At the ML-DFT (r2SCAN) level, Be2CeON2 (space group P21) shows an estimated band gap of 1.41 eV.
According to ML-DFT (r2SCAN), the (0001) BiO6PdPt surface (space group P-31c, trigonal) has a work function of 5.08 eV.
At the ML-r2SCAN and r2SCAN+rVV10 level, SbAs2S4 (space group C2) shows a static permittivity of 15.0.
At the ML-r2SCAN+U+rVV10 level, (CH4)2VO(P2O7) (space group P21) shows an estimated band gap of 2.45 eV.
According to ML-hybrid DFT (HSE06), a-AlSiYOxNy (Al:Si:Y = 46:43:11, O:N = 75:25) (remark: a learned potential made the glass) has an estimated gap with tail states of 4.50 eV.
According to ML-DFT (r2SCAN), Ca4P2O9 (space group P-3c1) has an energy of formation of -3.03 eV/atom.
According to ML-GW (G₀W₀@r2SCAN), Ga4SSb2Sn (space group I-42m, tetragonal) has an estimated band gap of 0.63 eV.
At the ML-r2SCAN+rVV10 level, a-C-Si-N-H (15 at.% Si, 14 at.% N and 13 at.% H, balance C, ρ = 3.127 g/cm³) (remark: a learned potential made the glass) shows a formation energy of 0.18 eV/atom.